Formula; Symmetry; Theory; Density [g/cm³]
Li13Si4; Pbam; ML-DFT (r2SCAN); 1.51